None of the values below was calculated or measured; each is a machine-learned estimate of what the named method would yield. Some random noise has been added.

According to ML-predicted HSE06, the neutral-interstitial binding energy for a single Co interstitial added to the SnV cluster in Si equals about 3.37 eV.
ML-predicted HSE06 predicts the defect-pair binding energy (all species neutral, positive for attraction) for a complex of the Sc_Ti substitutional defect and a vacancy left by a missing O atom at nearest-neighbour separation in TiO2 (P42/mnm) to be 2.6 eV.
Note that the ML-predicted HSE06 neutral binding energy (referenced to the two isolated neutral defects, positive if pairing is favoured) for a single Y atom replacing Ge as a nearest neighbour of a single Bi atom replacing Si in SiGe, ordered as zinc blende (the real alloy is random) is 2.3 eV.
For the O_i defect as a nearest neighbour of one Hf atom in place of a host Ge atom in Ge (Fd-3m), the binding energy (cost of moving the two defects far apart, all species neutral) at the ML-predicted HSE06 level of theory is 2.3 eV.
Method: ML-predicted r2SCAN+rVV10; property: relaxed separation energy per unit area; structure: Al(111) bonded to Si3N4(10-10) (β-silicon nitride structure) with F at a coverage of 0.71 ML in between (remark: this method failed its lab check); value: about 3.0 J/m2.
